Output of a DFT surrogate for real and hypothetical materials (not first-principles results):

Task: estimate the ML-r2SCAN meta-GGA result for FeZn₄Al (space group C2/m, monoclinic).
Answer: R(650 nm) 59.1 %